Rough figures, taken from calculations and perturbed at random

| crystal | symmetry | case | method | remark | result |
|---|---|---|---|---|---|
| alpha-Al2O3 | - | defect pair of a substitutional chlorine impurity at the oxygen site and a vacant aluminum site | approximate hybrid DFT (HSE06) | Cl_O–v_Al can rearrange into a lower defect; v_Al can rearrange into a lower defect | binding energy Eb for (Cl_O–Va_Al)^0 formed from Cl_O^+ + Va_Al^- (energy cost of separating the pair) 2.98 eV |
| GaN | - | defect pair of a substitutional carbon impurity at the nitrogen site and a fluorine interstitial | approximate hybrid DFT (HSE06) | C_N–F_i can rearrange into a lower defect | (0/2−) transition level above the valence band 2.06 eV |
| ZrO2 | P21/c | interstitial fluorine (F_i) diffusion, monoclinic, q = -1 | approximate DFT (r2SCAN) | The lowest form's or the saddle's largest moves, in the smaller cell and then in HSE06, add up to over 0.8 Å, so HSE06's value is less sure | migration barrier within the (1 0 0) plane 1.46 eV |
| La2O3 | P-3m1 | Sb migration by the interstitial mechanism, hexagonal, charge +5 | approximate DFT (r2SCAN) | - | migration barrier within the (0 0 1) plane 1.95 eV |
| beta-Ga2O3 | C2/m | defect pair of a substitutional hafnium impurity at the gallium site and a substitutional lithium impurity at the gallium site | approximate hybrid DFT (HSE06) | - | binding energy Eb for Fermi energy at the conduction band edge (energy cost of separating the pair) 1.19 eV |
| HfO2 | Pca21 | fluorine–vacancy pair moving on the oxygen sublattice, polar orthorhombic, q = +3 | approximate DFT (r2SCAN) | The guest and the vacancy have formal charges of one sign, so they may repel, and be kept together only by the definition | E_mig along [0 0 1] 0.83 eV |
| alpha-quartz SiO2 | P3221 | defect pair of a substitutional arsenic impurity at the silicon site and a substitutional carbon impurity at the oxygen site | approximate hybrid DFT (HSE06) | As_Si–C_O can rearrange into a lower defect | (0/−) acceptor level above the valence band 5.39 eV |
| SiC | F-43m | interstitial platinum (Pt_i) diffusion, 3C, q = +2 | approximate DFT (r2SCAN) | - | barrier to long-range migration in three dimensions 2.79 eV |
| AlN | - | lanthanum–vacancy pair moving on the aluminum sublattice, q = -3 | approximate DFT (r2SCAN) | - | migration barrier within the (0 0 1) plane 2.8 eV |
| HfZrO4 | Pc | defect pair of a substitutional nitrogen impurity at the oxygen site and a substitutional tantalum impurity at the hafnium site, an ordered alloy | approximate hybrid DFT (HSE06) | the host may rearrange around N_O–Ta_Hf(+6); N_O–Ta_Hf(+6) may not be converged; the host may rearrange around N_O(+5); N_O(+5) may not be converged | binding energy Eb for (N_O–Ta_Hf)^6+ formed from N_O^5+ + Ta_Hf^+ (energy cost of separating the pair) -0.25 eV |
| cubic Sc2O3 | Ia-3 | Mg on Sc's site next to Si on Sc's site | approximate hybrid DFT (HSE06) | - | binding energy Eb for Fermi energy at mid-gap (energy cost of separating the pair) 0.2 eV |